These calculated values have been blurred a little, so none is exact

zinc-blende GaAs (F-43m), As on Ga's site next to C on As's site
functional: approximate HSE06 hybrid DFT
complex binding energy for (As_Ga-C_As)⁺ from As_Ga²⁺ + C_As⁻ (isolated defects minus complex): 0.64 eV

monoclinic hafnium oxide, Mg-S pair (Mg_Hf–S_O)
functional: approximate HSE06 hybrid DFT
complex binding energy for (Mg_Hf-S_O)²⁻ from Mg_Hf²⁻ + S_O⁰ (isolated defects minus complex): 1.45 eV

diamond cubic silicon (Fd3̄m), Pt-Si pair (Pt_Si–Siᵢ)
functional: approximate HSE06 hybrid DFT
remark: Pt_Si–Si_i(0) has rearranged away from the named sites
complex binding energy for (Pt_Si-Siᵢ)⁰ from Pt_Si⁰ + Siᵢ⁰ (isolated defects minus complex): 3.1 eV

monoclinic ordered Hf₀.₅Zr₀.₅O₂ (Pc), C-Sr pair (C_O–Sr_Hf), alloy in an ordered configuration
functional: approximate HSE06 hybrid DFT
complex binding energy for (C_O-Sr_Hf)³⁻ from C_O⁻ + Sr_Hf²⁻ (isolated defects minus complex): -0.23 eV